Compound  Symmetry  Case  Method  Remark  Result
BaW/a-ZrO2 interface  -  -  ML-DFT (r2SCAN)  a learned potential made the glass  work of separation W_sep without relaxation 2.6 J/m²
tetragonal BaAlRuGe2  I-4m2  (001) facet  ML-DFT (r2SCAN)  -  workfunction 1.5 eV
amorphous In11Sb19Te62S8 (at.%)  -  -  ML-r2SCAN+rVV10  a learned potential made the glass  dens. 5.7 g cm⁻³
C16H38Br2N2O2  P-1  neutral H vacancy, H-rich  ML-DFT (r2SCAN)  -  energy of formation 1.7 eV
amorphous Si73Ta27 oxynitride with 36% N  -  -  ML-DFT (r2SCAN)  a learned potential made the glass  formation energy per atom -2.1 eV atom⁻¹
rhombohedral YNi3Fe9  R32  paired Fe-on-Ni and Ni-on-Fe antisites, charge: 0  ML-DFT (r2SCAN)  -  energy cost of swapping two nearby atoms 0.0 eV
amorphous Ge53B32Si15 oxynitride with 32% N  -  -  ML-r2SCAN+rVV10  a learned potential made the glass  dens. 3.4 g cm⁻³
monoclinic SrCrAs2O7  P21/c  -  ML-hybrid DFT (HSE06)  -  estimated electronic band gap 3.0 eV
monoclinic K3BAs2  C2/c  Er dopant on a K site, at the allowed chemical potentials that minimize its formation energy  ML-r2SCAN+rVV10 with HSE06 band edges  further charges may be stable  defect formation energy E^f for a mid-gap Fermi level 3.0 eV
orthorhombic CaCo2F6  Pnna  -  ML-r2SCAN+U  without LO-TO splitting  ω_max(Γ) 494 cm^-1
Ta3Sn on AlGaAs2(110)  -  -  ML-r2SCAN with HSE06 band edges  this method failed a lab check  φBn 0.8 eV
rhombohedral KLaSe2  R-3m  at T = 300 K  ML-r2SCAN+rVV10  -  isotopically pure κph 4 W/mK
rhombohedral caesium calcium chloride (CsCaCl3)  R3m  (0001) facet, from the bulk band edges  ML-r2SCAN+rVV10  -  ionisation energy 7.2 eV
triclinic ZnMoS4  P-1  paired Mo-on-Zn and Zn-on-Mo antisites, charge: 0  ML-DFT (r2SCAN)  -  energy cost of swapping two nearby atoms 3.2 eV
cubic Sc4C3  I-43d  Hf dopant on a Sc site, at the allowed chemical potentials that minimize its formation energy  ML-r2SCAN with HSE06 band edges  further charges may be stable  defect formation energy E^f for a mid-gap Fermi level 0.9 eV
monoclinic Al4Ga10Cu2Te3Se13  Pc  at T = 300 K  ML-r2SCAN+rVV10  -  isotopically pure κph 5 W/mK
amorphous (Ta2O5)0.852(PbO)0.148  -  -  ML-r2SCAN with HSE06's shift  a learned potential made the glass; this method failed a lab check  estimated Tauc optical gap 4.5 eV
orthorhombic Ga2Si  Pnma  (210) facet  ML-DFT (r2SCAN)  -  workfunction 4.4 eV
CaZn3Se3O  R3m  -  ML-hybrid DFT (HSE06)  -  estimated electronic band gap 2.5 eV
orthorhombic Li4Bi2S5  Pnma  -  ML-r2SCAN+rVV10  -  hole eff. mass 1.1 mₑ
BaSrGa4O8  P-31m  -  ML-r2SCAN+U  without LO-TO splitting  ω_max(Γ) 833 cm^-1
antimony(01-12)/molybdenum ditelluride monolayer contact  -  -  ML-r2SCAN+rVV10 with HSE06 band edges  this method failed a lab check  φBn 0.5 eV
Ir(001) on Ca-ended CaTiO3(010) (orthorhombic perovskite structure)  -  -  ML-r2SCAN+rVV10 with HSE06 band edges  -  φBn 1.2 eV
silver aluminum selenide (101) deposited on Cu2ZnGeTe4(001)  -  -  ML-r2SCAN+rVV10  this method failed a lab check  work per unit area to separate the interface into two free surfaces 0.6 J/m²